Rough figures, taken from calculations and perturbed at random

Crystal; Symmetry; System; Functional; Result
diamond (carbon); -; Al_C–S_C center; approximate HSE06 hybrid DFT; pairing energy for neutral defects (positive if bound) 4.19 eV
diamond cubic silicon; Fd-3m; Te_Si–H_i center; approximate HSE06 hybrid DFT; pairing energy for Fermi energy at the valence band edge (positive if bound) 0.63 eV